Approximate values from a learned model (not simulated directly):

At the ML-r²SCAN level, Al2SiGeO7 (P21) shows a magnetization M of 0.000 μB per atom.

At the ML-r²SCAN level, Ba₂BeSbO₆ (Fm3̄m, No. 225) shows a magnetization M of 0.104 μB per atom.